A fitted model's guesses for materials that may not exist (not calculations)

[ML-DFT (r2SCAN)] AgIn5S8 (110) surface (C2), from the bulk band edges: ionisation energy = 6.0 eV
[ML-hybrid DFT (HSE06)] Ag(GeF6)F (Pnma), (011) surface, from the bulk band edges: ionisation energy = 11.2 eV